Neural-network predictions for possibly hypothetical materials (not calculations).

[ML-r²SCAN with HSE06 band edges] MgY/GaP(110) (remark: this method failed a lab check): n-type SBH = 1.1 eV
[ML-r²SCAN with HSE06 band edges] OsB2 on InAlAs2(110) (remark: this method failed a lab check): n-type SBH = 0.3 eV
[ML-r²SCAN with HSE06 band edges] ScNi/4H-SiC(000-1) (remark: this method failed a lab check): n-type SBH = 1.3 eV
[ML-r²SCAN with HSE06 band edges] SrSi/diamond(110) (remark: this method failed a lab check): n-type SBH = 3.9 eV
[ML-r²SCAN with HSE06 band edges] AuCu3/diamond(111) (remark: this method failed a lab check): n-type SBH = 4.2 eV
[ML-r²SCAN with HSE06 band edges] ScRh3/AlN(0001) (remark: this method failed a lab check): n-type SBH = 3.1 eV
[ML-r²SCAN with HSE06 band edges] Zr2Ni/diamond(110) (remark: this method failed a lab check): n-type SBH = 4.4 eV
[ML-r²SCAN with HSE06 band edges] ZrC/GaN(0001) (remark: this method failed a lab check): n-type SBH = 1.1 eV
[ML-r²SCAN with HSE06 band edges] V3Sb on H-terminated diamond(110) (remark: this method failed a lab check): n-type SBH = 4.9 eV
[ML-r²SCAN with HSE06 band edges] YAg/Si(111), with segregated Ti (remark: this method failed a lab check): n-type SBH = 0.2 eV
[ML-r²SCAN with HSE06 band edges] ScNiSi/Si(111) (remark: this method failed a lab check): n-type SBH = 0.3 eV
[ML-r²SCAN with HSE06 band edges] ScCu2Ga/AlGaAs2(110) (remark: this method failed a lab check): n-type SBH = 0.7 eV